Estimates from a network trained on simulations for possibly hypothetical materials (not simulated directly)

melt-quenched amorphous ZrO2-Nb2O5 (molar ratio 97.4:2.6) | ML-r2SCAN with HSE06's shift (remark: a learned potential made the glass; this method failed a lab check) | predicted Tauc gap energy ET 4.7 eV
Re(0001) deposited on V-ended VB2(0001) | ML-r2SCAN+rVV10 (remark: this method failed a lab check) | reversible work per unit area to separate the interface into two free surfaces 5.9 J/m2
ScW2Mn (Immm), (015) surface | ML-DFT (r2SCAN) | work function 3.7 eV
ZrTe(10-11)/NaF(100) Schottky contact | ML-r2SCAN+rVV10 with HSE06 band edges (remark: this method failed a lab check) | electron Schottky barrier 1.2 eV